Estimated by a model fitted to DFT

At the estimated r2SCAN+rVV10 level, rhodium (111) on top of Y3GaO6 (110) (remark: this method failed a lab check: work of separation) shows a work of separation (WoS) of 1.33 J/m².
According to estimated r2SCAN+rVV10, TbHg (111) on top of hexagonal boron nitride (0001) (remark: this method failed a lab check: work of separation) has a work of separation (WoS) of 0.56 J/m².
According to estimated r2SCAN+rVV10, TmAu (110) on top of BaMg2Sb2 (10-11) (remark: this method failed a lab check: work of separation) has a work of separation (WoS) of 1.13 J/m².
At the estimated r2SCAN+rVV10 level, aluminum niobate (20-1) on top of YCuS2 (101) shows a work of separation (WoS) of 0.75 J/m².
According to estimated r2SCAN+rVV10, titanium (0001) on top of ceria (111) (remark: this method failed a lab check: work of separation) has a work of separation (WoS) of 3.75 J/m².
At the estimated r2SCAN+rVV10 level, LuRh2 (111) on top of sodium nitrate (0001) (remark: this method failed a lab check: work of separation) shows a work of separation (WoS) of 2.29 J/m².
According to estimated r2SCAN+rVV10, PtCoO2 (0001) on top of indium phosphide (111)B (remark: this method failed a lab check: work of separation) has a work of separation (WoS) of 4.05 J/m².
According to estimated r2SCAN+rVV10, P6/mmm HfB2(10-11) on Cc Cu2SiS3(010) (remark: this method failed a lab check: work of separation) has a work of separation (WoS) of 1.89 J/m².